Neural-network predictions for real and hypothetical materials

Task: estimate the ML-r²SCAN result for intermetallic Sr3Pd3Zn8 [Immm, no. 71].
Answer: sunlight absorbed by an opaque piece 31.1 %

Q: What does ML-r²SCAN give for intermetallic Zr2AlZnAu4 [R-3m, no. 166]?
A: The sunlight absorbed by an opaque piece is 43.2 %.

Task: estimate the ML-r²SCAN result for MgZrPdAu [F-43m].
Answer: sunlight absorbed by an opaque piece 39.5 %

Task: estimate the ML-r²SCAN result for Ca5Pd2Al [I4/mcm].
Answer: sunlight absorbed by an opaque piece 36.8 %

Task: estimate the ML-r²SCAN result for intermetallic Sc3HfCu4 [R-3m, no. 166].
Answer: sunlight absorbed by an opaque piece 42.6 %

Task: estimate the ML-r²SCAN result for intermetallic Hf3CrZn12 [P4/mmm, no. 123].
Answer: sunlight absorbed by an opaque piece 40.2 %

Q: What does ML-r²SCAN give for intermetallic Cu6Al2Ga [C2/m, no. 12]?
A: The sunlight absorbed by an opaque piece is 27.7 %.

Task: estimate the ML-r²SCAN result for titanium platinum boride (TiPtB4) [Immm, no. 71].
Answer: sunlight absorbed by an opaque piece 43.7 %

Q: What does ML-r²SCAN give for Ba2TaY [P21/m]?
A: The sunlight absorbed by an opaque piece is 45.4 %.

Q: What does ML-r²SCAN give for intermetallic PdGa2Al8 [C2/m, no. 12]?
A: The sunlight absorbed by an opaque piece is 16.3 %.

Q: What does ML-r²SCAN give for intermetallic SrPd4Ag2 [I4/mcm, no. 140]?
A: The sunlight absorbed by an opaque piece is 44.0 %.

Task: estimate the ML-r²SCAN result for CaPt2 [C2/m].
Answer: sunlight absorbed by an opaque piece 42.3 %

Task: estimate the ML-r²SCAN result for intermetallic Ca2MgAg3Al4 [P-4m2, no. 115].
Answer: sunlight absorbed by an opaque piece 27.6 %

Task: estimate the ML-r²SCAN result for MoCo6Ge [P-6m2].
Answer: sunlight absorbed by an opaque piece 34.9 %

Q: What does ML-r²SCAN give for intermetallic Hf5Ni [Cmmm, no. 65]?
A: The sunlight absorbed by an opaque piece is 38.5 %.

Q: What does ML-r²SCAN give for intermetallic Mg2IrAu [P4/mmm, no. 123]?
A: The sunlight absorbed by an opaque piece is 32.2 %.

Task: estimate the ML-r²SCAN result for Hf4CoAs4Pd3C3 [P3m1, no. 156].
Answer: sunlight absorbed by an opaque piece 48.7 %

Q: What does ML-r²SCAN give for Ca3Mg2Ag11Pd8Au6 [C2/m]?
A: The sunlight absorbed by an opaque piece is 33.3 %.

Task: estimate the ML-r²SCAN result for Ti6Al5Ge5W4 [R3].
Answer: sunlight absorbed by an opaque piece 46.6 %

Q: What does ML-r²SCAN give for intermetallic Ba4RhAu3 [Pmm2, no. 25]?
A: The sunlight absorbed by an opaque piece is 51.4 %.

Task: estimate the ML-r²SCAN result for Rh8IrCo3Sc9Zr3 [Cmmm, no. 65].
Answer: sunlight absorbed by an opaque piece 44.7 %

Q: What does ML-r²SCAN give for intermetallic WPd4Au [Pmmm, no. 47]?
A: The sunlight absorbed by an opaque piece is 33.6 %.

Task: estimate the ML-r²SCAN result for intermetallic CaTiPt2Ag [I-4m2, no. 119].
Answer: sunlight absorbed by an opaque piece 48.8 %

Task: estimate the ML-r²SCAN result for AlZn10SiRu6Rh6 [P3m1, no. 156].
Answer: sunlight absorbed by an opaque piece 38.9 %